Q: What does ML-r²SCAN give for orthorhombic Mg2Co3Ga4 (Fmmm, #69)?
A: The interband part of Im ε(ω) at a photon energy of 3 eV is 16.7.

Task: estimate the ML-r²SCAN result for cubic Th2TiMg (Fm-3m, #225).
Answer: interband part of Im ε(ω) at a photon energy of 3 eV 11.6

Q: What does ML-r²SCAN give for CaNiAu3 (Pnma)?
A: The interband part of Im ε(ω) at a photon energy of 3 eV is 9.8.

Task: estimate the ML-r²SCAN result for triclinic LaY5Ga6Sn (P-1, #2).
Answer: interband part of Im ε(ω) at a photon energy of 3 eV 13.6

Q: What does ML-r²SCAN give for tetragonal Y2NiPd9 (P4/mmm, #123)?
A: The interband part of Im ε(ω) at a photon energy of 3 eV is 15.7.

Task: estimate the ML-r²SCAN result for tetragonal SrRhAuAl2 (P4/nmm, #129).
Answer: interband part of Im ε(ω) at a photon energy of 3 eV 7.06

Task: estimate the ML-r²SCAN result for Cr2GaIr (P4/mmm).
Answer: interband part of Im ε(ω) at a photon energy of 3 eV 20.4

Q: What does ML-r²SCAN give for ZrPtPd (P63/mmc)?
A: The interband part of Im ε(ω) at a photon energy of 3 eV is 18.1.

Q: What does ML-r²SCAN give for orthorhombic Sc3TaCdIr2Pt7 (Pmmm, #47)?
A: The interband part of Im ε(ω) at a photon energy of 3 eV is 19.5.

Q: What does ML-r²SCAN give for tetragonal NaMo6Sb2 (I4/mmm, #139)?
A: The interband part of Im ε(ω) at a photon energy of 3 eV is 24.4.

Q: What does ML-r²SCAN give for monoclinic Sc2Ti3Ga2 (C2/m, #12)?
A: The interband part of Im ε(ω) at a photon energy of 3 eV is 13.6.

Q: What does ML-r²SCAN give for hexagonal Zr5Li4 (P63/mcm, #193)?
A: The interband part of Im ε(ω) at a photon energy of 3 eV is 11.7.

Task: estimate the ML-r²SCAN result for tetragonal Cu2AuBeZn (I4mm, #107).
Answer: interband part of Im ε(ω) at a photon energy of 3 eV 9.8

Task: estimate the ML-r²SCAN result for cubic LaMg2In (F-43m, #216).
Answer: interband part of Im ε(ω) at a photon energy of 3 eV 12.1

Task: estimate the ML-r²SCAN result for tetragonal Ca2Pt7AsP3 (I-4m2, #119).
Answer: interband part of Im ε(ω) at a photon energy of 3 eV 12.0

Task: estimate the ML-r²SCAN result for orthorhombic VMnGa (Imma, #74).
Answer: interband part of Im ε(ω) at a photon energy of 3 eV 17.9